| compound | symmetry | system | method | remark | result |
|---|---|---|---|---|---|
| Co7In8 | P2/m | - | ML-r2SCAN | - | plasma frequency 2.8 eV |
| Si6H12CoN8O8 | P-1 | - | ML-r2SCAN and r2SCAN+rVV10 | - | ε_s 4.8 |
| Ni7In3 | C2/m | (510)-oriented surface | ML-RPBE | - | RPBE ΔE_ads(*N) 0.0 eV |
| glassy AsSeS (atomic ratio As:Se:S = 15:71:14) | - | - | ML-r2SCAN+rVV10 | a learned potential made the glass | tensile modulus 12 GPa |
| La32N31S | Pm-3m | - | ML-r2SCAN | - | estimated band gap 0.0 eV |
| Pb(001) on MgAl2O4(001) (spinel structure) | - | - | ML-r2SCAN+rVV10 with HSE06 band edges | - | φ_Bn 3.2 eV |
| film of Os (0001) on CdF2 (110) | - | - | ML-r2SCAN+rVV10 | this method failed a lab check | work of separation (WoS) 1.3 J m-2 |
| amorphous Si0.7Be0.3O1.7 on GaN | - | - | ML-r2SCAN with hybrid band edges | a learned potential made the glass; this method failed a lab check | conduction-band edge of the insulator above that of the semiconductor 4.1 eV |
| Cs4CaSi2SnSe8 | C2 | (001)-oriented surface, from the bulk band edges | ML-r2SCAN+rVV10 | - | ionization energy 4.0 eV |
| LaIr2Ga2 | P2_1/c | (100)-oriented surface | ML-r2SCAN | - | work function Φ 3.6 eV |
| La4MgV3O12 | P-1 | - | ML-r2SCAN | - | estimated band gap 0.2 eV |
| Tl2NaCrCl6 | Fm-3m | - | ML-r2SCAN+U+rVV10 | - | conduction-band effective mass 1.7 m₀ |
| Sc10Be6Cu3Se25 | P2_1/c | - | ML-r2SCAN | - | incompressibility 65 GPa |
| Al2AsSCl | Pmm2 | - | ML-r2SCAN+rVV10 | - | incompressibility 33 GPa |
| Sr4IrGa | C2/c | - | ML-r2SCAN | - | plasma frequency 1.9 eV |
| PtIn2 (111)/BiAlO3 (11-20) Schottky contact | - | - | ML-r2SCAN+rVV10 with HSE06 band edges | this method failed a lab check | φ_Bn 0.8 eV |
| Mo(110) on Ti-ended PbTiO3(100) (tetragonal perovskite structure) | - | - | ML-r2SCAN+rVV10 with HSE06 band edges | - | φ_Bn 0.4 eV |
| amorphous Si60Mg18Sc13Y9 oxide | - | - | ML-r2SCAN | a learned potential made the glass | estimated band gap (tail states included) 4.5 eV |
| glassy NbTaN (atomic ratio Nb:Ta:N = 61:30:9, ρ = 2.535 g/cm³) | - | - | ML-r2SCAN+rVV10 | a learned potential made the glass | tensile modulus 159 GPa |
| Ga2S3 | Cc | Mg replacing Ga (Mg_Ga) | ML-DD-RSH-CAM | further charges may be stable | acceptor ionization energy (-1/0) 0.9 eV |
| film of Au (001) on SnO2 (101) | - | - | ML-r2SCAN+rVV10 with HSE06 band edges | - | φ_Bn 0.1 eV |
| Si(SeO3)2 | P2_1/c | (001)-oriented surface, from the bulk band edges | ML-HSE06 | - | ionization energy 8.9 eV |
| Y2Be2O5 | C2/c | (11-1)-oriented surface | ML-r2SCAN | - | surface energy 1.3 J m-2 |
| Ca2TiSnO6 | P4/mmm | (211) surface | ML-RPBE | - | RPBE ΔE_ads(*H) -0.4 eV |
| Tb2Pd2Sn | P4/mbm | - | ML-r2SCAN+rVV10 | - | enthalpy of formation -1.0 eV/atom |
| Ca19Cr3Au8N9 | C2/m | - | ML-r2SCAN | - | enthalpy of formation -0.9 eV/atom |
| SrCoTe | I4_1md | - | ML-r2SCAN and r2SCAN+rVV10 | - | ε_inf 11 |
| junction between GaSb and In0.5Al0.0625Ga0.4375As on InP0.4375Sb0.5625(001) | - | - | ML-HSE06 + SOC | this method failed a lab check | valence-band edge of the first layer above that of the second layer 0.4 eV |
| glassy SiAsSe (atomic ratio Si:As:Se = 33:13:54) | - | - | ML-r2SCAN+D3 | a learned potential made the glass | formation energy -0.3 eV/atom |
| SrGe on InGaAs2(001) | - | - | ML-r2SCAN | - | interface energy per unit area -0.5 J m-2 |
| Cu2BeSnSe4 | I-4 | Al on Be's site, in the growth that favours it most | ML-r2SCAN with HSE06 band edges | further charges may be stable | midgap formation energy 0.3 eV |
| La2Pd2In | Cmmm | neutral La vacancy defect (Vac_La), La-rich | ML-r2SCAN | - | formation energy 2.9 eV |